Surrogate-model predictions

GaN, C_Ga–Li_i complex by ML-predicted HSE -> binding energy (neutral pair from neutral constituents, positive = bound) 0.95 eV
AlN, Li_i–N_i complex by ML-estimated HSE -> binding energy ((Li_i-N_i)[2−] formed from Li_i[+] + N_i[3−], positive = bound) 2.64 eV
theta-Al2O3, Te_O–Be_i complex by estimated HSE -> binding energy ((Te_O-Be_i)[0] formed from Te_O[0] + Be_i[0], positive = bound) 0.55 eV
Si, F_Si–K_i complex by ML-predicted HSE -> binding energy (neutral pair from neutral constituents, positive = bound) 1.68 eV